Approximate values from a learned model for materials that may not exist.

At the ML-HSE06 hybrid DFT level, CrMn₃MgO₈ (space group C2/m) shows an estimated direct band gap of 2.43 eV.